| crystal | symmetry | functional | electronic permittivity |
|---|---|---|---|
| Ge1 Hg1 Mg1 P4 Sn1 | Pc, No. 7 | ML-DFT-r2SCAN | 10.2 |